Machine-learning estimates, not calculations

- SiO2 (P3221), O-site F with an adjacent O vacancy in the +3 charge state, α-quartz: estimated r2SCAN hopping barrier for long-range diffusion 3.28 eV